crystal  symmetry  theory  smallest principal value of unscreened ħω_p [eV]
Ca2Sn2IrRu  C2/m  ML-r²SCAN  2.10
ScNiCS  P63mc  ML-r²SCAN  1.74
B7IrMn3  Cmcm, orthorhombic  ML-r²SCAN  1.86
MgPd  C2/m, monoclinic  ML-r²SCAN  6.25
CGd2GeMg  P4/mmm, tetragonal  ML-r²SCAN  1.47
B4Ca2Ir3Pd2  P4/nbm, tetragonal  ML-r²SCAN  2.74
Au2HfPt2Sr3  R3m, rhombohedral  ML-r²SCAN  2.24
BaY3Ge2Pt9W3  I4/mmm  ML-r²SCAN  1.71
AuBaMg2Sn  I-42m, tetragonal  ML-r²SCAN  3.54
InNb3S6  P6322, hexagonal  ML-r²SCAN  0.98
Al4Ti3Zn2  C2/m, monoclinic  ML-r²SCAN  2.36
MgAgSn2Ge2  P-3m1  ML-r²SCAN  4.73
AsNpS  P4/nmm, tetragonal  ML-r²SCAN  0.33
CoMn2Sb6  P-31m, trigonal  ML-r²SCAN  2.25
B2InNi5Sc2  P4/mbm, tetragonal  ML-r²SCAN  2.93
Pt2Rh2Y5  Cmce, orthorhombic  ML-r²SCAN  2.10
BaCa6Mn2  P4/mmm  ML-r²SCAN  1.86
InCu2Zn  P63/mmc  ML-r²SCAN  6.90
CoPd2  Pnma, orthorhombic  ML-r²SCAN  4.83
ZnGa4Sb  C2/c  ML-r²SCAN  4.90
Ni4TaW3  Immm, orthorhombic  ML-r²SCAN  3.59
Ag2Pd8Rh  C2/m, monoclinic  ML-r²SCAN  4.02
Bi2CdLaPd2  P-3m1, trigonal  ML-r²SCAN  2.75
GaMo6Te  P-6m2, hexagonal  ML-r²SCAN  3.52
La2Ni4P3W  P-4m2, tetragonal  ML-r²SCAN  1.51
Ag4Fe3Sn2  C2/m, monoclinic  ML-r²SCAN  4.28
Al2Ba2CuNi2Y3  Imma, orthorhombic  ML-r²SCAN  1.81
B2CoCr3  P-3m1, trigonal  ML-r²SCAN  2.11
BPTi4  P4/mcc, tetragonal  ML-r²SCAN  2.25
ScNi5Mg7  Imm2  ML-r²SCAN  3.07
MnNiTa  C2/m, monoclinic  ML-r²SCAN  2.52
ReSn2  C2/m  ML-r²SCAN  1.99